Learned estimates of DFT results (not calculations).

Q: What does ML-r2SCAN+rVV10 with HSE06 band edges give for the La₂GeI₂ (0001) [R3̄m]/GaSb (111)A [F4̄3m] heterointerface?
A: The valence offset (film less substrate) is -0.66 eV.

Q: What does ML-r²SCAN give for YSc₂Au₄In₄ in No. 71?
A: The bulk modulus is 95 GPa.

Q: What does ML-r²SCAN give for a (32̄1̄2)-oriented Lu₃Rh₄ surface in No. 148?
A: The surface energy is 1.70 J/m2.

Q: What does ML-r²SCAN give for V4TaPd3 in Pmmm?
A: The energy of formation is -0.20 eV/atom.

Task: estimate the ML-r²SCAN result for amorphous Sn₀.₇₆Te₀.₁₄Hf₀.₁O₂ (remark: a learned potential made the glass).
Answer: static dielectric constant 15.3

Task: estimate the ML-r2SCAN, quasi-harmonic to first order result for SmNi₂Ag₁₄Sb₄ in No. 129.
Answer: mean linear thermal expansion at 300 K by r2SCAN 19.5 10⁻⁶/K

Task: estimate the ML-r2SCAN+rVV10 with HSE06 band edges result for a TiC (100) [Fm3̄m]/K₂SiF₆ (111) [Fm3̄m] Schottky contact (remark: this method failed a lab check).
Answer: electron barrier 4.47 eV

Task: estimate the ML model of a dielectric-dependent hybrid+SOC result for PbSnO3/NaSbO3 on LSAT(001) (remark: this method failed a lab check).
Answer: hole barrier from the first layer into the second 1.54 eV

Q: What does ML-r2SCAN with HSE06's shift give for amorphous Ta₂O₅-SiO₂-HfO₂-La₂O₃ (27.3 mol% SiO₂, 21.2 mol% HfO₂ and 9.8 mol% La₂O₃, balance Ta₂O₅) (remark: a learned potential made the glass; this method failed a lab check)?
A: The estimated Tauc gap is 4.93 eV.

Q: What does ML-r2SCAN with HSE06 band edges give for NbB2 on AlSb(001) (remark: this method failed a lab check)?
A: The electron barrier is 0.89 eV.

Q: What does ML-r²SCAN give for a (221)-oriented Nb₂CuGa₂ surface in No. 127?
A: The work function is 4.44 eV.

Q: What does ML-r²SCAN give for amorphous W₅₅N₄₅ (remark: a learned potential made the glass)?
A: The density is 14.63 g/cm³.

Q: What does ML-r²SCAN give for the neutral Ca vacancy in CaCuMg in No. 12 (Ca-rich)?
A: The defect formation energy is 1.85 eV.

Task: estimate the ML-r2SCAN with HSE06 band edges result for Zr on the Cu site in Cu₂InGaO₄ in No. 164 (at the defect's most favorable μ limit) (remark: further charges may be stable).
Answer: formation energy with Fermi level in mid gap 4.24 eV

Task: estimate the ML-r²SCAN result for NbAlRh₂ in No. 59.
Answer: energy of formation -0.77 eV/atom

Q: What does ML-r2SCAN+rVV10 with HSE06 band edges give for monolayer h-BN on VS2 (remark: this method failed a lab check)?
A: The electron barrier is 3.99 eV.

Q: What does ML-r2SCAN+rVV10 give for bilayer TcO3F (remark: this method failed a lab check)?
A: The work of separation is 0.277 J/m².

Q: What does ML-r2SCAN+rVV10 give for In₃Ga₇Si₂Sb₁₀ in No. 1?
A: The bulk modulus is 53 GPa.

Q: What does ML-r2SCAN+D4 give for TiSSeBr₂ in No. 2?
A: The bulk modulus is 17.8 GPa.

Q: What does ML-r²SCAN give for Pd6Zn5Sb in Cmmm?
A: The energy of formation is -0.51 eV/atom.

Q: What does ML-r²SCAN give for BiTiNbO₆ in No. 163?
A: The mean electron mass is 1.14 m_e.

Task: estimate the ML-r²SCAN result for Ti₂Zn₈Mo₁₄RhAu₇ in No. 164.
Answer: shear modulus 58 GPa

Task: estimate the ML-r2SCAN+U result for Sm₂Al₃In₃Ni₆Mo₂O₂₂ in No. 63.
Answer: bulk modulus 191 GPa

Q: What does ML-r²SCAN give for the (001) surface of Na2USiO6 in P21/m (from the bulk band edges)?
A: The ionization energy is 5.94 eV.

Task: estimate the ML-r2SCAN+D3 result for amorphous Se₆₅As₂₂Te₁₃ (remark: a learned potential made the glass).
Answer: formation energy 0.03 eV/atom

Task: estimate the ML-r²SCAN result for NbW3 in P4/mmm.
Answer: phonon-limited resistivity at 300 K 4.15 μΩ cm

Task: estimate the ML-r2SCAN+rVV10 result for a (111)-oriented CaLa₂GeO₆ surface in No. 14.
Answer: surface energy 1.27 J/m2

Q: What does ML-r²SCAN give for amorphous Y₂O₃-SiO₂ (31.9 mol% SiO₂, balance Y₂O₃) (remark: a learned potential made the glass)?
A: The formation energy is -3.47 eV/atom.

Q: What does ML-r2SCAN+rVV10 give for C8H24Br2S4 in P21/c?
A: The estimated band gap is 4.17 eV.

Task: estimate the ML-r²SCAN result for SrZr5 in P-6m2.
Answer: plasma frequency 2.61 eV

Task: estimate the ML-r2SCAN+rVV10 result for AlInCu₃Te₅ in No. 12.
Answer: bulk modulus 45.9 GPa

Task: estimate the ML-r2SCAN+rVV10 result for Fm-3m Al(100) on Pnma PbCl2(001) (remark: this method failed a lab check).
Answer: work of separation 0.39 J/m²